Machine-learning estimates, not calculations

According to ML-r2SCAN+rVV10, Re(0001) on LaGaO3(010) (orthorhombic perovskite structure) (remark: this method failed a lab check: a work of adhesion's change between two substrates) has a work of interfacial separation per unit area of 2.5 J/m². At the ML-r2SCAN+rVV10 level, TiGa3(101) (I4/mmm) on an aluminum(111) (Fm-3m) substrate shows an interface separation energy of 2.4 J/m².